# Predictions of a model fitted to DFT for known or invented materials (not first-principles results)

## 6H SiC(0001)B on P-4m2 AlInP2(100) [zincblende (110)]
ML-r2SCAN+rVV10 results
remark: this method failed a lab check
work of separation: 2.54 J/m^2

## Ba$_{3}$Sr$_{23}$Cu$_{3}$Sn$_{4}$Pt (space group #115)
ML-r²SCAN results
plasma energy: 1.36 eV

## La$_{6}$NiSb$_{2}$ (space group #164)
ML-r²SCAN results
plasma energy: 2.31 eV

## Hf$_{4}$LiN$_{3}$ (space group #13), neutral missing N atom (VN), N-rich
ML-r²SCAN results
E$_{f}$: 3.98 eV

## a-Zr$_{23.9}$Y$_{11.3}$O$_{64.8}$
ML-r2SCAN with HSE06's shift results
remark: a learned potential made the glass; this method failed a lab check
estimated E$_{g}$ (Tauc): 5.18 eV

## Sr$_{2}$PtCu (space group #38)
ML-r²SCAN results
plasma energy: 3.89 eV

## CsClF$_{3}$ (space group #139)
ML-r²SCAN results
estimated band gap: 3.38 eV

## CaSiO$_{3}$ (space group #62), (001) slab, from the bulk band edges
ML-r²SCAN results
ionization energy: 6.69 eV

## Ho$_{2}$PoS$_{2}$ (space group #71), carriers: both
ML-HSE06 with spin-orbit coupling where it matters, averaged at 300 K, over all directions results
HSE06 mean hole effective mass m$_{h}$*: 0.42 mₑ

## a-Ta$_{21}$Ga$_{5.1}$Nb$_{3.9}$O$_{70}$
ML-r²SCAN results
remark: a learned potential made the glass
zero-frequency dielectric constant: 17.1

## VH$_{2}$(111) on a hexagonal CdS(11$\bar{2}$0) substrate
ML-r2SCAN+rVV10 results
remark: this method failed a lab check
work of separation: 0.64 J/m^2

## BaV$_{2}$O$_{6}$ (space group #12)
ML-r²SCAN results
ε(0): 13.0